Output of a DFT surrogate for possibly hypothetical materials

[ML-HSE] SnTe2Se6 (#12), As_Se (remark: further charges may be stable): (0/1-) charge transition level above the VBM = 0.2 eV
[ML-HSE] stannite Ag2CdSnS4, Li_Sn (remark: further charges may be stable): (0/1-) charge transition level above the VBM = 0.5 eV
[ML-r2SCAN with HSE06 band edges] In2O3 (R-3c), Mg on In's site (remark: further charges may be stable): (0/1-) charge transition level above the VBM = 1.0 eV
[ML-HSE] BiInO3 (Pna21), N on O's site (remark: further charges may be stable): (0/1-) charge transition level above the VBM = 1.1 eV
[ML-r2SCAN with HSE06 band edges] SiAg2SeS2 (#9), Ag_Si (remark: further charges may be stable): (0/1-) charge transition level above the VBM = 0.7 eV
[ML-r2SCAN with HSE06 band edges] Ca3V2O8 (#166), In_O (remark: further charges may be stable): (0/1-) charge transition level above the VBM = 4.0 eV
[ML-r2SCAN with HSE06 band edges] Ba(AsF6)F (#2), K_Ba (remark: further charges may be stable): (0/1-) charge transition level above the VBM = 2.0 eV
[ML-r2SCAN with HSE06 band edges] AlCu3Si2Se6 (#166), Se_Si (remark: further charges may be stable): (0/1-) charge transition level above the VBM = 0.6 eV
[ML-r2SCAN with HSE06 band edges] PtS (#84), As_S (remark: further charges may be stable): (0/1-) charge transition level above the VBM = 0.2 eV
[ML-DD-RSH-CAM] orthorhombic perovskite KCaF3, Li_Ca (remark: further charges may be stable): (0/1-) charge transition level above the VBM = 4.2 eV
[ML-r2SCAN with HSE06 band edges] AlTaO4 (#13), V_Ta (remark: further charges may be stable): (0/1-) charge transition level above the VBM = 2.0 eV
[ML-HSE] Cs2AgScF6 (#225), V_F (remark: further charges may be stable): (0/1-) charge transition level above the VBM = 4.5 eV
[ML-HSE] AgGe3InS5 (P1), Ag vacancy (remark: further charges may be stable): (0/1-) charge transition level above the VBM = 0.1 eV
[ML-r2SCAN+rVV10 with HSE06 band edges] ordered Ga0.25Al0.75Sb (#215), C_Sb (remark: further charges may be stable): (0/1-) charge transition level above the VBM = 0.0 eV
[ML-r2SCAN+rVV10 with HSE06 band edges] VOF3 (#14), S_F (remark: further charges may be stable): (0/1-) charge transition level above the VBM = 4.4 eV
[ML-r2SCAN with HSE06 band edges] GaAl3O6 (R-3), Mg on Ga's site (remark: further charges may be stable): (0/1-) charge transition level above the VBM = 1.4 eV